Estimated by a model fitted to DFT

Pm-3n Mo3Si(100) on R3m Sb2TeSe2(0001)
functional: estimated r2SCAN+rVV10
remark: this method failed a lab check: work of separation
interfacial work of separation: 2.27 J/m²

Im-3m Cr(100) on Fd-3m ScNi2(110)
functional: estimated r2SCAN+rVV10
interfacial work of separation: 3.88 J/m²